Predictions of a model fitted to DFT for possibly hypothetical materials (not simulated directly)

Task: estimate the ML-r2SCAN+rVV10 result for BaHg2P2Se6 (P-1).
Answer: hole effective mass 1.04 mₑ

Task: estimate the ML-r2SCAN+rVV10 result for PbTe (100)/MgTiO3 (0001) (remark: this method failed a lab check).
Answer: work of separation W_sep 0.56 J m⁻²

Task: estimate the ML-HSE06 on a learned potential's paths result for vacancy-mediated Y self-diffusion in orthorhombic YAlO3 (ion charge: 3, path: the easiest).
Answer: migration energy ΔEm 4.07 eV

Task: estimate the ML-r2SCAN+rVV10 result for K3HBrCl (P2_1/m).
Answer: modulus of rigidity (G) 8.8 GPa

Task: estimate the ML-HSE06 with spin–orbit coupling result for the GaAs/AlxGa1−xP (x = 0.375) interface, strained to Al0.125Ga0.875P (001) (remark: this method failed a lab check).
Answer: band offset VBM(first layer) − VBM(second layer) 0.96 eV

Q: What does ML-DFT-r2SCAN give for Ga8Ni3Cu (C222)?
A: The plasma frequency ωp is 5.95 eV.

Q: What does ML-DFT-r2SCAN give for the (001) surface of Cu3NbO4 (P1)?
A: The valence band maximum below the vacuum level is 5.19 eV.

Q: What does ML-r2SCAN+U give for AsO (Pmmn)?
A: The direction-averaged coefficient of linear thermal expansion (CLTE) at 300 K is 19.9 ppm/°C.